Machine-learning estimates, not calculations

compound & case & method & remark & result \\
\hline
monoclinic HfO2 & Nb_Hf-Cr_i complex & ML-estimated HSE06 & shallow levels aren't counted & energy of the -1/-2 transition above the valence band top 5.21 eV \\
4H-SiC & interstitially diffusing Fe [+3] & surrogate HSE06 & - & migration energy 2.67 eV \\